Calculated results with some random noise added

Formula  Space group  System  Functional  Remark  Result
β-Si3N4  P63/m  O on N's site next to Si on N's site  approximate HSE06 hybrid DFT  the host may rearrange around O_N(0)  pair binding energy for neutral pair from neutral constituents (isolated defects minus complex) 1.9 eV
zinc-blende gallium(III) antimonide  F-43m  pair made of a Ga antisite on the Sb site and substitutional Be on the Ga site  approximate HSE06 hybrid DFT  Ga_Sb(0) may not be converged  pair binding energy for Be_{Ga}[-1] + Ga_{Sb}[0] -> (Be_{Ga}–Ga_{Sb})[-1] (isolated defects minus complex) 0.57 eV
zinc-blende ZnS  -  pair made of H at an interstitial site and substitutional Na on the Zn site  approximate HSE06 hybrid DFT  -  pair binding energy for Na_{Zn}[-1] + H_{i}[+1] -> (Na_{Zn}–H_{i})[0] (isolated defects minus complex) 1.02 eV
baddeleyite-type hafnium dioxide  -  pair made of an O vacancy and substitutional Ca on the Hf site  approximate HSE06 hybrid DFT  -  pair binding energy for Ca_{Hf}[-2] + V_{O}[0] -> (Ca_{Hf}–V_{O})[-2] (isolated defects minus complex) 0.04 eV